Calculated results with some random noise added

approximate HSE06 predicts that Mg on Hf's site next to Y on Hf's site in monoclinic HfO2 in P21/c (remark: the host may rearrange around Mg_Hf–Y_Hf(+2); the host may rearrange around Mg_Hf(+2); the host may rearrange around Y_Hf(+1)) has a complex binding energy (positive = bound) for Fermi level at the host's own trapped hole's level of 0.77 eV.